Rough figures, taken from calculations and perturbed at random

crystal; space group; case; method; result
monoclinic HfO2; P21/c; C on O's site next to Si on Hf's site; approximate HSE06; (2+/3+) charge transition level above the VBM 2.79 eV
4H-carborundum; -; Si_C-O_C complex; approximate HSE06; pair binding energy for Fermi level in the middle of the gap (isolated defects minus complex) -0.06 eV